Estimated by a model fitted to DFT

cubic RbBr(100) with a hexagonal Ti(0001) overlayer was studied in ML-r2SCAN+rVV10 (remark: this method failed a lab check: work of separation), where its work of separation W_sep equals 0.52 J/m².
hexagonal WS2(0001) with a tetragonal SrCu2O2(100) overlayer was studied in ML-r2SCAN+rVV10, where its work of separation W_sep equals 0.69 J/m².